Estimated by a model fitted to DFT

Formula; Method; Remark; W_sep [J/m2]
cubic scandium monosulfide (100) on a cubic titanium carbide (100) substrate; estimated r²SCAN+rVV10; -; 1.3
orthorhombic Ba3P4(110) on a tetragonal Cu2ZnSiTe4(001) substrate; estimated r²SCAN+rVV10; -; 0.7
tetragonal Ti4O5(100) on a bcc sodium(100) substrate; estimated r²SCAN+rVV10; -; 0.8
rhombohedral La2GeI2(0001) on a rhombohedral RbHoO2(10-14) substrate; estimated r²SCAN+rVV10; -; 0.3
CsCl-type YbPd(110) on a rhombohedral nickel carbide (01-12) substrate; estimated r²SCAN+rVV10; -; 3.1
c-BN(110) on a cubic xenon(110) substrate; estimated r²SCAN+rVV10; -; 0.2
rhombohedral nickel carbide (11-23) on an orthorhombic diniobium carbide (100) substrate; estimated r²SCAN+rVV10; -; 4
cubic zirconium nitride (100) on an orthorhombic molybdenum diphosphide (010) substrate; estimated r²SCAN+rVV10; -; 1.8
fcc copper(110) on a rock-salt magnesium oxide (100) substrate; estimated r²SCAN+rVV10; this method failed a lab check: work of separation; 0.8
Tl(0001) on HfO2(110) (polar orthorhombic hafnia structure); estimated r²SCAN+rVV10; this method failed a lab check: a work of adhesion's change between two substrates; 0.8
C2/c ZnSiO3(110) on Fm-3m SrTe(100); estimated r²SCAN+rVV10; -; 0.9
hafnium oxide (001) (baddeleyite structure)–zinc(0001) interface; estimated r²SCAN+rVV10; this method failed a lab check: a work of adhesion's change between two substrates; 0.8
orthorhombic Pd2B(110) on a rhombohedral copper indium oxide (11-20) substrate; estimated r²SCAN+rVV10; this method failed a lab check: work of separation; 1.6
P21/c LaTaO4(001) on Cc Cu2SnS3(010); estimated r²SCAN+rVV10; -; 0.9
orthorhombic platinum monogermanide (011) on a fcc aluminum(100) substrate; estimated r²SCAN+rVV10; -; 2.1
orthorhombic Pt2Ge3(100) on a cubic MgAu(110) substrate; estimated r²SCAN+rVV10; -; 2.1
Pm-3m YZn(100) on R-3 Pd20Te7(11-20); estimated r²SCAN+rVV10; -; 3.6
hexagonal Zr5Ge3(10-10) on a cubic Ba3SnO(110) substrate; estimated r²SCAN+rVV10; -; 1.4
Pnma ZrGe(010) on Fm-3m Cu(111); estimated r²SCAN+rVV10; -; 2.8
hexagonal LaCu2(10-11) on an ε-Cu15Si4(110) substrate; estimated r²SCAN+rVV10; -; 2.7
hexagonal Nb5N6(10-10) on an α-CdP2(010) substrate; estimated r²SCAN+rVV10; this method failed a lab check: work of separation; 2
bcc molybdenum(100) on a hexagonal Hf5Al3N(10-10) substrate; estimated r²SCAN+rVV10; -; 4.4
dimolybdenum carbide (101) (ζ-Fe2N type)–iridium(111) interface; estimated r²SCAN+rVV10; this method has passed no lab check, and failed one on pairs that react; 4.5
cubic erbium antimonide (100) on a hexagonal aluminum diboride (10-12) substrate; estimated r²SCAN+rVV10; -; 1.6